Mn3ZnCo4 (Cmmm); ML-r2SCAN; figure of merit ρλ along the optimal transport axis 11.4 ×10⁻¹⁶ Ω m²
K2RbTlO3 (I-42m); ML-r²SCAN+rVV10; energy separation between the two highest valence bands 0.008 eV